Machine-learning estimates, not calculations

| Compound | Functional | Remark | Work of separation [J/m²] |
|---|---|---|---|
| Tl(0001)/wurtzite-structured ZnO(10−10) | ML-estimated r2SCAN+rVV10 | this method failed a lab check: a work of adhesion's change between two substrates | 0.77 |
| body-centered cubic Li(100) deposited on cubic Ir(110) | ML-estimated r2SCAN+rVV10 | - | 3.74 |
| cubic LaPb3(111) deposited on cubic Laves phase PrMg2(111) | ML-estimated r2SCAN+rVV10 | - | 1.59 |
| monoclinic NbSb2(001) deposited on hexagonal Tm(0001) | ML-estimated r2SCAN+rVV10 | - | 3.27 |
| monoclinic BaBiO3(111) deposited on tetragonal MgH2(110) | ML-estimated r2SCAN+rVV10 | - | 2.15 |
| D8m W5Si3(110) deposited on TiSi2(010) [Cmcm] | ML-estimated r2SCAN+rVV10 | - | 4.11 |
| Pnnm RuSb2(101) on P213 RuSi(110) | ML-estimated r2SCAN+rVV10 | - | 2.73 |
| rhombohedral ZnCO3(10-14) deposited on post-perovskite CaPtO3(010) | ML-estimated r2SCAN+rVV10 | - | 1.24 |
| Be(0001)/rock salt-structured VC(110) | ML-estimated r2SCAN+rVV10 | this method has passed no lab check, and failed one on pairs that react | 4.22 |
| rhombohedral YI3(0001) deposited on tetragonal BiOCl(001) | ML-estimated r2SCAN+rVV10 | - | 0.2 |
| orthorhombic Ni3B(010) deposited on loellingite FeAs2(001) | ML-estimated r2SCAN+rVV10 | this method failed a lab check: work of separation | 3.64 |
| cubic CoAl(100) deposited on tetragonal Rb2HgO2(001) | ML-estimated r2SCAN+rVV10 | this method failed a lab check: work of separation | 0.29 |
| trigonal Co2AlSi2(0001) deposited on cubic GaAs(111)B | ML-estimated r2SCAN+rVV10 | this method failed a lab check: work of separation | 1.64 |
| C15 PrPt2(100) deposited on B1 LiF(100) | ML-estimated r2SCAN+rVV10 | this method failed a lab check: work of separation | 0.62 |
| C49 ZrSi2(021) deposited on CrB-type TaB(111) | ML-estimated r2SCAN+rVV10 | - | 3.39 |
| monoclinic TaAs2(20-1) deposited on cubic ZrC(100) | ML-estimated r2SCAN+rVV10 | - | 1.48 |
| B2 HoHg(100) deposited on hexagonal Pt2B(0001) | ML-estimated r2SCAN+rVV10 | - | 4.14 |
| cubic SrHg(100) deposited on tetragonal TiSb2(101) | ML-estimated r2SCAN+rVV10 | - | 1.51 |
| α-Al(111) deposited on orthorhombic Pd2B(101) | ML-estimated r2SCAN+rVV10 | - | 2.76 |
| Fm-3m La(110) on Pm-3m HoMg(110) | ML-estimated r2SCAN+rVV10 | - | 1.87 |
| B1 MgO(100) deposited on rhombohedral SrNiF6(11-20) | ML-estimated r2SCAN+rVV10 | - | 1 |
| R-3m Bi2Te3(0001) on Fd-3m C(111) | ML-estimated r2SCAN+rVV10 | - | 1.17 |
| trigonal BaMg2Sb2(0001) deposited on orthorhombic Sb2Se3(101) | ML-estimated r2SCAN+rVV10 | - | 0.39 |
| hexagonal Ti(10-10) deposited on scheelite-type SrZnF4(001) | ML-estimated r2SCAN+rVV10 | this method failed a lab check: work of separation | 1.71 |
| hexagonal Ti3Se4(10-10) deposited on α-Al(111) | ML-estimated r2SCAN+rVV10 | - | 1.29 |
| α-Ta(110) deposited on trigonal Zr5Te6(10-10) | ML-estimated r2SCAN+rVV10 | - | 2.72 |
| H-phase Ti2AlN(0001) deposited on full-Heusler Co2FeAl(111) | ML-estimated r2SCAN+rVV10 | - | 4.91 |
| Pt3Sn(111)/fluorite-structured ThO2(111) | ML-estimated r2SCAN+rVV10 | this method failed a lab check: a work of adhesion's change between two substrates | 1.02 |
| tetragonal TaRu(101) deposited on cubic V3Si(100) | ML-estimated r2SCAN+rVV10 | - | 4.68 |
| Sr(001)/rhombohedral perovskite-structured LaAlO3(11−20) | ML-estimated r2SCAN+rVV10 | this method failed a lab check: a work of adhesion's change between two substrates | 0.92 |
| RuAl(110)/scheelite-structured BaWO4(001) | ML-estimated r2SCAN+rVV10 | this method failed a lab check: a work of adhesion's change between two substrates | 0.62 |
| cubic MgPd(100) deposited on cubic CoSi2(111) | ML-estimated r2SCAN+rVV10 | - | 3.43 |